Calculated results with some random noise added

[approximate DFT (r2SCAN)] aluminium nitride, migration of the C_N–V_N pair, q = 0: migration energy in the (0 0 1) plane = 4.64 eV